Machine-learning estimates, not calculations

Compound	Theory	Remark	Work of separation [J/m²]
Nb3B2(110)/NdSb(100) stack	ML-predicted r²SCAN+rVV10	-	2.4
Sr2Nb5O9(001)/Bi(01-12) stack	ML-predicted r²SCAN+rVV10	-	0.85
Fd-3m YPt2(110) on R-3m RbSmO2(10-14)	ML-predicted r²SCAN+rVV10	this method failed a lab check: work of separation	1.33
Zr(10-11)/TaS2(0001) stack	ML-predicted r²SCAN+rVV10	-	3.99
Mg(10-10)/ZnSnF6(01-12) stack	ML-predicted r²SCAN+rVV10	this method failed a lab check: work of separation	3.47
CsICl2(12-32)/AgGaSe2(110) stack	ML-predicted r²SCAN+rVV10	-	0.25
Ir(001)/rhombohedral oxyfluoride-type YOF(0001) stack	ML-predicted r²SCAN+rVV10	this method failed a lab check: a work of adhesion's change between two substrates	0.56
Pm-3m PdCu3(110) on P42/n Zr3Si(100)	ML-predicted r²SCAN+rVV10	-	4.05
Pt(111)/CrB-type TaB(111) stack	ML-predicted r²SCAN+rVV10	this method has passed no lab check, and failed one on pairs that react	4.97
BeS(111)B/CuInO2(01-12) stack	ML-predicted r²SCAN+rVV10	-	1.36
Pd(111)/TiB2(0001) stack	ML-predicted r²SCAN+rVV10	-	5.95
Al(110)/Cu6Sn5(001) stack	ML-predicted r²SCAN+rVV10	-	1.91